A fitted model's guesses for real and hypothetical materials

Crystal; Space group; System; Theory; Ionization energy [eV]
C26H32N2; P-1; (001) slab, from the bulk band edges; ML-r2SCAN meta-GGA; 4.50
RbAgTe; P213; (100) slab, from the bulk band edges; ML-r2SCAN+rVV10; 3.96
AcSiBWO8; Pna21; (100) surface, from the bulk band edges; ML-r2SCAN meta-GGA; 7.92
AuCuZnSiTe4; I-4; (110) surface, from the bulk band edges; ML-HSE06 hybrid DFT; 5.38
ordered Sr0.75Ca0.25O; Cmmm; (201) slab, from the bulk band edges; ML-HSE06 hybrid DFT; 4.62
CuBSe2; I-42d; (332) surface, from the bulk band edges; ML-HSE06 hybrid DFT; 5.46
SrOsO3; P21/m; (100) slab, from the bulk band edges; ML-r2SCAN meta-GGA; 3.95
Tl2PtF6; Fm-3m; (331) slab, from the bulk band edges; ML-r2SCAN+rVV10; 7.54
BeNiHfS4; P4122; (100) slab, from the bulk band edges; ML-r2SCAN+rVV10; 6.01
CdBeTe2; I-42d; (102) slab, from the bulk band edges; ML-r2SCAN meta-GGA; 5.48
lithia (Li2O); P-62m; (10-10) slab, from the bulk band edges; ML-HSE06 hybrid DFT; 4.55
ZnGeSb2; I-42d; (110) slab, from the bulk band edges; ML-HSE06 hybrid DFT; 4.74
NaMnAlO3; R3m; (10-14) slab, from the bulk band edges; ML-HSE06 hybrid DFT; 4.02
tin ditelluride (SnTe2); P-3m1; (0001) slab, from the bulk band edges; ML-r2SCAN+rVV10; 5.52
Tl2AgPaS4; P2/m; (001) slab, from the bulk band edges; ML-HSE06 hybrid DFT; 4.38
Ca2Sc3Nb2AsO13; C2/m; (10-1) slab, from the bulk band edges; ML-r2SCAN meta-GGA; 5.89
Ba2CrO4; P21/c; (011) slab, from the bulk band edges; ML-r2SCAN+U; 2.90
Li2EuGeS4; I-42m; (101) slab, from the bulk band edges; ML-r2SCAN meta-GGA; 3.11
RbBiSnS4; P21/c; (001) slab, from the bulk band edges; ML-r2SCAN+rVV10; 4.01
KBaBiTeO6; R3; (0001) surface, from the bulk band edges; ML-HSE06 hybrid DFT; 4.19
CaCd2N2; P-3m1; (10-11) slab, from the bulk band edges; ML-HSE06 hybrid DFT; 3.88
C18H18N2O6; P-1; (021) slab, from the bulk band edges; ML-r2SCAN meta-GGA; 5.62
Ba2AsN3; Cmc21; (100) slab, from the bulk band edges; ML-r2SCAN meta-GGA; 2.06
YAgS2; P212121; (010) slab, from the bulk band edges; ML-r2SCAN meta-GGA; 6.18
CrNbF6; I4/mmm; (001) slab, from the bulk band edges; ML-r2SCAN+U; 4.90
GaAlCuF6; P312; (0001) slab, from the bulk band edges; ML-HSE06 hybrid DFT; 6.17
Bi2TiMnO6; C2/c; (10-1) slab, from the bulk band edges; ML-r2SCAN+U; 4.56
Ag2Cu2WO6; C2/m; (001) surface, from the bulk band edges; ML-r2SCAN meta-GGA; 4.21
K2Li2SnTe4; Fmm2; (012) slab, from the bulk band edges; ML-r2SCAN meta-GGA; 4.86
tetragonal copper(II) chromite; I41/amd; (110) slab, from the bulk band edges; ML-HSE06 hybrid DFT; 6.12
RbAuS; Cmcm; (100) slab, from the bulk band edges; ML-HSE06 hybrid DFT; 4.88
InGa2As3; Cmc21; (001) surface, from the bulk band edges; ML-r2SCAN+rVV10; 4.96